Machine-learning estimates, not calculations

GaP, calcium–carbon complex (Ca_Ga–C_Ga)
functional: ML-estimated HSE06
remark: shallow levels aren't counted
(0/−) level relative to the valence band maximum: 1.91 eV

α-quartz O2Si, calcium–carbon complex (Ca_Si–C_Si)
functional: surrogate HSE06
remark: shallow levels aren't counted
(0/−) level relative to the valence band maximum: 2.48 eV

rutile TiO2 (P42/mnm), W on Ti's site next to a vacancy of O
functional: estimated HSE06
remark: shallow levels aren't counted
(0/−) level relative to the valence band maximum: 3.28 eV

OZn, magnesium–iodine complex (Mg_Zn–I_O)
functional: ML-HSE06
remark: shallow levels aren't counted
(2+/+) level relative to the valence band maximum: 0.11 eV

wurtzite AlN (P63mc), As on N's site next to interstitial Cl
functional: ML-HSE06
remark: shallow levels aren't counted
(+/−) level relative to the valence band maximum: 3.32 eV

bixbyite In2O3, tellurium–magnesium complex (Te_O–Mg_In)
functional: surrogate HSE06
remark: shallow levels aren't counted
(3+/+) level relative to the valence band maximum: 1.33 eV

theta-Al2O3, iron–silicon complex (Fe_i–Si_Al)
functional: ML-estimated HSE06
remark: shallow levels aren't counted
(0/−) level relative to the valence band maximum: 5.9 eV

zinc-blende GaAs (F-43m), Li on Ga's site next to S on As's site
functional: ML-HSE06
remark: shallow levels aren't counted
(0/−) level relative to the valence band maximum: 0.04 eV